A fitted model's guesses for materials that may not exist (not first-principles results):

ML-DFT-r2SCAN run on PrPu2F11 [Ibam] finished: hole effective mass along [001] = 34 m_e
ML-DFT-r2SCAN run on HoKrOF3 [P-3] finished: hole effective mass along [001] = 5 m_e
ML-r2SCAN+U run on TlCaF5 [C2/c] finished: hole effective mass along [001] = 5 m_e
ML-DFT-r2SCAN run on Ba4Sb3O10 [Cm] finished: hole effective mass along [001] = 1.3 m_e
ML-r2SCAN+U run on IrDyO3 [Pnma] finished: hole effective mass along [001] = 1.9 m_e
ML-DFT-r2SCAN run on InAuGeTe4 [P-1] finished: hole effective mass along [001] = 0.8 m_e
ML-DFT-r2SCAN run on ZrLi2Ge3O9 [P63/m] finished: hole effective mass along [001] = 4 m_e
ML-DFT-r2SCAN run on NiHg(SeO4)2 [C2/m] finished: hole effective mass along [001] = 4 m_e
ML-r2SCAN+rVV10 run on Ag2SrCaP2 [P-3m1] finished: hole effective mass along [001] = 1.1 m_e
ML-r2SCAN+rVV10 run on AcOCl (actinium oxychloride) [P4/nmm] finished: hole effective mass along [001] = 3 m_e
ML-DFT-r2SCAN run on alpha-strontium monouranate finished: hole effective mass along [001] = 3 m_e
ML-r2SCAN+rVV10 run on SnBi12O19 [R3] finished: hole effective mass along [001] = 5 m_e
ML-r2SCAN+rVV10 run on MgSr2P2 [Cmc21] finished: hole effective mass along [001] = 1.2 m_e
ML-DFT-r2SCAN run on Ru2Hg2K2O7 [P-31m] finished: hole effective mass along [001] = 6 m_e
ML-r2SCAN+rVV10 run on C4H5N3 [Cmc21] finished: hole effective mass along [001] = 5 m_e
ML-DFT-r2SCAN run on Au5Bi2Cs4ICl8 [P21] finished: hole effective mass along [001] = 1.1 m_e